Estimated by a model fitted to DFT

film of RbBr(110) (Fm-3m) on Ag₂O(110) (Pn-3m)
functional: ML-r²SCAN+rVV10
ideal work of separation (W_sep): 0.88 J m⁻²